# Output of a DFT surrogate for possibly hypothetical materials (not simulated directly)

TiTa3Nb3 (Im-3m, No. 229); ML-r2SCAN; R at the reflectance dip: 42.6 %
ReIn (Cmcm, No. 63); ML-r2SCAN; R at the reflectance dip: 48.4 %
CaAuAlGe2 (I4mm); ML-r2SCAN; R at the reflectance dip: 48.8 %
YInSi2 (Cmcm, No. 63); ML-r2SCAN; R at the reflectance dip: 54.2 %
CuPtS2 (Pmna, No. 53); ML-r2SCAN; R at the reflectance dip: 30.5 %
La2Zr9TaGa4Ir6 (P-6m2, No. 187); ML-r2SCAN; R at the reflectance dip: 46.8 %
Pt9Zn2Mg (P4/mmm); ML-r2SCAN; R at the reflectance dip: 59.5 %
Pr2PdIn3 (Fmmm, No. 69); ML-r2SCAN; R at the reflectance dip: 43.1 %